However they are worded, all statements below give machine-learned estimates of the named method's results, not calculations or measurements. Some random noise has been added.

The E_b for neutral pair from neutral constituents (isolated defects minus complex) for a vanadium dopant on a Ge site neighboring an interstitial B atom in zinc-blende Si0.5Ge0.5 (F-43m, ordered alloy), according to surrogate HSE06, is 1.96 eV.
We consider an extra lithium atom between lattice sites held at a complex of one vacancy and two Bi on adjoining lattice sites in diamond cubic elemental silicon (Fd-3m), for which the surrogate HSE06 attachment energy (one extra neutral interstitial joining a neutral cluster, positive if bound) is 1.26 eV.
What does surrogate HSE06 give for the total binding energy (neutral cluster relative to all its separate neutral parts, positive if bound) of a vacancy decorated with two Al on adjacent substitutional sites in diamond cubic silicon (Fd-3m, #227)? 2.7 eV.
We report the surrogate HSE06 binding energy of the complex (> 0 is attractive) for neutral defects for the Al_Ge–Y_Si center in zinc-blende Si0.5Ge0.5 (alloy with ordered site occupancy) as about 1.1 eV.
